These calculated values have been blurred a little, so none is exact.

In approximate r2SCAN, the solute-vacancy binding energy (positive if they attract) associated with migration of the Re_Ir–Va_Ir pair in fcc iridium is 0.01 eV.
Within the approximate r2SCAN approximation, the segregation energy (from the interior of GaAs) for B in place of Al or Ga at the interface of AlAs on GaAs(001) (0.78×10¹⁴ per cm²) takes the value -0.03 eV.
Within approximate r2SCAN with hybrid band edges, the electron barrier for amorphous La0.9Lu0.1O1.5 on GaN (remark: a learned potential made the glass; this method failed a lab check: barrier for electrons) comes to about 2.02 eV.
In the case of a defect pair of a substitutional N impurity at the O site and a substitutional Ca impurity at the Zr site (N_O–Ca_Zr) in monoclinic zirconium(IV) oxide, the transition level above valence band (+2/+1) from approximate HSE06 is about 2.16 eV.
The approximate HSE06 partition energy (inside In0.25Ga0.75N less inside GaN) for Zn in place of Ga or In at the interface of In0.25Ga0.75N on GaN(0001) (2.85×10¹⁴ per cm²) is -0.18 eV.
Question: For a defect pair of a vacant O site and a vacant In site (Va_O–Va_In) in bixbyite diindium trioxide, what is the binding energy (positive if they attract) (Fermi level at the conduction band's bottom) in approximate HSE06? Answer: 3.04 eV.
Approximate r2SCAN segregation energy per defect for the S-doped Mo Σ17(334) grain boundary (interstitial positions 1 and 3 both occupied): -2.5 eV.
Approximate PBE0 | a defect pair of a native Ga interstitial and a substitutional C impurity at the O site (Ga_i–C_O) in β-gallium sesquioxide | binding energy (positive if they attract) (C_O(0) + Ga_i(+3) → C_O–Ga_i(+3)) | 0.16 eV
Here the electron barrier for amorphous Al0.8Zn0.2O1.4 on monolayer WS2 (remark: a learned potential made the glass; this method failed its lab check) is given by approximate r2SCAN with hybrid band edges as 1.15 eV.
